In place of calculations or measurements, all entries below give a machine-learned model's estimate of what the named method would yield. Some random noise has been added.

The ML-HSE06 functional places the binding energy of the complex (energy cost of separating the pair) for neutral defects for nickel in an interstitial position adjacent to vanadium in an interstitial position in m-hafnium(IV) oxide at -0.15 eV.
The binding energy (positive if they attract) (between neutral defects) obtained with ML-HSE06 for Pd incorporated on the Zr sublattice paired with the F interstitial in baddeleyite (zirconia) is 1.22 eV.
What does ML-HSE06 give for the pair binding energy for neutral pair from neutral constituents (energy released on pairing) of a Cl–O defect pair (Cl_{F}–O_{F}) in CaF₂ (Fm-3m, No. 225)? -0.2 eV.
Checked the ML-HSE06 pair binding energy for a complex of the V_Se defect and gold on the W sublattice at nearest-neighbour separation in tungsten diselenide monolayer (remark: all defects neutral) and got 2.0 eV.
If ML-HSE06 is used for the vacancy–Pt complex (v_Si–Pt_Si) in alpha-quartz SiO2 (P3221), the resulting E_bind for neutral defects (energy cost of separating the pair) is about 4.4 eV.
We report the ML-HSE06 binding energy (positive if they attract) (between neutral defects) for a defect pair of a P-for-As substitution and a Hf interstitial in GaAs as 0.4 eV.
As for As on O's site next to F on O's site in anatase TiO2 (I41/amd), the binding energy (positive if they attract) (between neutral defects) with ML-HSE06 comes out at 1.8 eV.
System: interstitial Ni next to interstitial Sc in rutile TiO2 (P42/mnm); functional: ML-HSE06; binding energy (positive if they attract) (between neutral defects): -0.74 eV.
Based on ML-HSE06, the E_bind for neutral pair from neutral constituents (positive = bound) for the (Nb_i–Pd_i) defect complex in anatase TiO2 is estimated at about 0.4 eV.
The binding energy (neutral defects, > 0 is attractive) that ML-HSE06 assigns to substitutional Cu on the La site next to substitutional Si on the O site in hexagonal La<sub>2</sub>O<sub>3</sub> is 3.6 eV.
Evaluating the binding energy (positive if they attract) (between neutral defects) for the scandium interstitial adjacent to the vanadium interstitial in rhombohedral perovskite lanthanum aluminium oxide with ML-HSE06 gives 1.50 eV.
For the binding energy (positive = bound) for neutral defects for Ni_{i}–Fe_{i} in cubic gallium arsenide, the ML-HSE06 value is about 0.9 eV.
The table lists the ML-HSE06 pair binding energy (neutral defects, positive means attraction) for an interstitial fluorine atom adjacent to substitutional scandium in diamond (C) as 4.43 eV.
